crystalline HfTi gate electrode on amorphous hafnium oxide by ML-r2SCAN meta-GGA (remark: a learned potential made the glass; this method failed a lab check) -> WF_eff 3.59 eV
Pd host with Sc solute at T = 700 K by ML-r2SCAN meta-GGA -> grain boundary segregation free energy -0.06 eV
amorphous Si91Zr5Ta4 oxide by ML-r2SCAN with HSE06's shift (remark: a learned potential made the glass; this method failed a lab check) -> estimated Tauc band gap 6.18 eV
bilayer CrPSe3 by ML-r2SCAN+rVV10 (remark: this method failed a lab check) -> interlayer separation energy 0.287 J/m2
Sc2SiAg4Sn [No. 123] by ML-r2SCAN meta-GGA -> plasma frequency ωp 3.79 eV
La3SbP2 [No. 71], lanthanum diffusing interstitially, ion charge: 3, path: the easiest by ML-r2SCAN+rVV10 on a learned potential's paths -> E_mig 1.05 eV
Mo18O49 [P2/m] by ML-r2SCAN+U -> heat of formation -1.96 eV per atom
NaCa2Si3O8(OH) [P-1], Al on Si's site, in the growth that favours it most by ML-r2SCAN with HSE06 band edges (remark: further charges may be stable) -> formation energy (EF = Eg/2) 0.01 eV